Formula & Space group & Functional & Predicted VBM–CBM gap [eV] \\
\hline
K6Ba2SrU6O21 & P-1 & ML-r2SCAN+U & 1.91 \\
Si7Ni4Ge7Pd4Rh4 & P-4m2 & ML-r²SCAN & 0.00 \\
CaY3Al13Ni4 & Imma & ML-r²SCAN & 0.00 \\
MnFeMoF8 & P2/m & ML-r2SCAN+rVV10 & 0.86 \\
ScRh4CuIn2 & P4/mmm & ML-r²SCAN & 0.00 \\
Mg2AlAsN4 & Pmn21 & ML-r²SCAN & 3.13 \\
LaY2O3(OH)W & R-3m & ML-r2SCAN+rVV10 & 0.73 \\
YRh3Ti2 & P6222 & ML-r²SCAN & 0.00 \\